Estimated by a model fitted to DFT

formula, functional, remark, W_sep [J m⁻²]
C2/m Nb6C5(110) on F-43m ZnSe(111)B, surrogate r2SCAN+rVV10, this method failed a lab check: work of separation, 2
hexagonal Yb3Si5(10-11) covered by tetragonal WB(001), surrogate r2SCAN+rVV10, -, 2.5
P63mc AlN(10-10) on P42/ncm AuBr(001), surrogate r2SCAN+rVV10, -, 0.4
zinc-blende BeTe(111)B covered by trigonal Ta2C(0001), surrogate r2SCAN+rVV10, this method failed a lab check: work of separation, 2.1